Neural-network predictions for known or invented materials

ML ZrS3 on a Mo(110) electrode
functional: ML-r2SCAN+rVV10
work per unit area to rigidly separate the interface: 4.97 J/m2

ML antimonene on a Ca2N electrode
functional: ML-r2SCAN+rVV10
work per unit area to rigidly separate the interface: 1.77 J/m2